Rough figures, taken from calculations and perturbed at random

approximate HSE06 gives the 1NN complex of the Cl_Te substitutional defect with an empty Zn lattice site in zinc-blende ZnTe a ε(+1/0) referenced to the valence band edge of -0.08 eV. approximate HSE06 gives the V_Mg defect directly beside a single Mg vacancy in MgO (Fm-3m) a thermodynamic -2/-3 level above the valence band of 2.35 eV. approximate HSE06 predicts that Hf on Ge's site next to interstitial H in α-quartz GeO2 (P3121) (remark: the host may rearrange around Hf_Ge–H_i(-1)) has a ε(+1/-1) − E_V of 4.68 eV. approximate HSE06 predicts that the Ge_C-Mg_C pair in diamond (C) has an energy of the -1/-2 transition above the valence band top of 4.74 eV. approximate HSE06 predicts that the H_i-H_i pair in bulk 2H-WSe2 has a transition level for +2/0 relative to the VBM of 0.21 eV. approximate HSE06 predicts that the 1NN complex of Ga occupying one Al site with the V_O defect in theta-Al2O3 (C2/m) (remark: Ga_Al–v_O(+2) has rearranged away from the named sites) has a +2/0 level relative to the VBM of 2.67 eV. approximate HSE06 gives Mg on Hf's site next to Ta on Hf's site in HfZrO4 (Pc) (an ordered alloy) a 0/-1 ionization level above the VBM of 0.91 eV. approximate HSE06 predicts that the V_O defect adjacent to the V_Sn defect in rutile SnO2 (remark: the host may rearrange around v_O–v_Sn(+1); v_O–v_Sn can rearrange into a lower defect) has a thermodynamic charge transition level (+1/-1) from the valence band of 1.46 eV.